Machine-learning estimates, not calculations

compound; functional; remark; result
polar orthorhombic ZrO2 (110)/trigonal MgBe2N2 (0001); ML-r2SCAN+rVV10; -; work of separation (WoS) 1.66 J m⁻²
cubic VN (100)/tetragonal GeO2 (100); ML-r2SCAN+rVV10; this method failed a lab check: work of separation; work of separation (WoS) 1.26 J m⁻²
cubic V3Ge (110)/trirutile-type Bi2MgO6 (110); ML-r2SCAN+rVV10; this method failed a lab check: work of separation; work of separation (WoS) 7.19 J m⁻²
chalcopyrite CuBS2 (101)/half-Heusler NdPdBi (110); ML-r2SCAN+rVV10; -; work of separation (WoS) 1.3 J m⁻²
P63/mmc V2AlC(10-10) on Pnnm Pd2B(010); ML-r2SCAN+rVV10; -; work of separation (WoS) 2.43 J m⁻²
cubic LaH2 (110)/cubic CdTe (110); ML-r2SCAN+rVV10; this method failed a lab check: work of separation; work of separation (WoS) 0.98 J m⁻²
Sb (0001)/Ta2O5 (110) (B-type pentoxide structure) stack; ML-r2SCAN+rVV10; this method failed a lab check: a work of adhesion's change between two substrates; interfacial cleavage energy 0.38 J m⁻²
orthorhombic CoB (210)/tetragonal BaSrTi2O6 (110) [perovskite (100)]; ML-r2SCAN+rVV10; this method failed a lab check: work of separation; work of separation (WoS) 1.57 J m⁻²
cubic VH2 (111)/antifluorite Ir2P (111); ML-r2SCAN+rVV10; -; work of separation (WoS) 2.82 J m⁻²
tetragonal LaOF (001)/B1 MgO (100); ML-r2SCAN+rVV10; -; work of separation (WoS) 0.92 J m⁻²
hexagonal Nd (0001)/cubic LaRh2 (100); ML-r2SCAN+rVV10; -; work of separation (WoS) 2.91 J m⁻²
Fm-3m Au(110) on P-4m2 Ga2AsP(112) [zincblende (110)]; ML-r2SCAN+rVV10; this method failed a lab check: work of separation; work of separation (WoS) 1.43 J m⁻²
hexagonal Dy (0001)/orthorhombic GdAlO3 (110); ML-r2SCAN+rVV10; this method failed a lab check: work of separation; work of separation (WoS) 1.99 J m⁻²
tetragonal YB4 (001)/cubic spinel ZnAl2S4 (100); ML-r2SCAN+rVV10; this method failed a lab check: work of separation; work of separation (WoS) 2.16 J m⁻²
Ibam SiSe2(010) on P4/nmm SnO(001); ML-r2SCAN+rVV10; -; work of separation (WoS) 0.19 J m⁻²
rhombohedral BiFeO3 (11-20)/rhombohedral LaAlO3 (10-14); ML-r2SCAN+rVV10; -; work of separation (WoS) 3.27 J m⁻²
Cmcm NiB(010) on I-42d CuBSe2(110); ML-r2SCAN+rVV10; this method failed a lab check: work of separation; work of separation (WoS) 0.85 J m⁻²
Sc(0001) on OsB2(210) (ruthenium diboride structure); ML-r2SCAN+rVV10; this method has passed no lab check, and failed one on pairs that react; interfacial cleavage energy 4.31 J m⁻²
Pm-3m YMg(110) on P42/mnm SnO2(100); ML-r2SCAN+rVV10; this method failed a lab check: work of separation; work of separation (WoS) 4.92 J m⁻²
W (110)/W2B (101) (CuAl2 structure) stack; ML-r2SCAN+rVV10; this method has passed no lab check, and failed one on pairs that react; interfacial cleavage energy 5.7 J m⁻²
MgCu2-type HfMo2 (110)/orthorhombic NaAlF4 (010); ML-r2SCAN+rVV10; this method failed a lab check: work of separation; work of separation (WoS) 0.6 J m⁻²
Pnma Cr3C2(001) on Cmc21 SrBi2Ta2O9(100); ML-r2SCAN+rVV10; this method failed a lab check: work of separation; work of separation (WoS) 2.94 J m⁻²
Pnma NiGe(011) on R-3m ScAlCO(01-12); ML-r2SCAN+rVV10; this method failed a lab check: work of separation; work of separation (WoS) 1.39 J m⁻²
orthorhombic NiSi (011)/monoclinic TiO (20-1); ML-r2SCAN+rVV10; -; work of separation (WoS) 2.29 J m⁻²
orthorhombic SrCaSi (100)/orthorhombic AlTaO4 (010); ML-r2SCAN+rVV10; -; work of separation (WoS) 1.35 J m⁻²
cubic ZrN (100)/β-Co (110); ML-r2SCAN+rVV10; -; work of separation (WoS) 2.64 J m⁻²
CuAu (101)/YF3 (111) (β-YF3 structure) stack; ML-r2SCAN+rVV10; this method failed a lab check: a work of adhesion's change between two substrates; interfacial cleavage energy 0.51 J m⁻²
cubic FeS2 (100)/orthorhombic CaTiO3 (010); ML-r2SCAN+rVV10; -; work of separation (WoS) 0.88 J m⁻²
P213 PdGa(111) on P3121 Te(10-10); ML-r2SCAN+rVV10; this method failed a lab check: work of separation; work of separation (WoS) 1.53 J m⁻²
Cmce Ba2PdF6(100) on Pnnm In4Te3(010); ML-r2SCAN+rVV10; -; work of separation (WoS) 0.45 J m⁻²
full-Heusler Co2FeSi (111)/cubic Fe (100); ML-r2SCAN+rVV10; -; work of separation (WoS) 5.57 J m⁻²
tetragonal Sn (100)/hexagonal InGaO3 (0001); ML-r2SCAN+rVV10; this method failed a lab check: work of separation; work of separation (WoS) 0.75 J m⁻²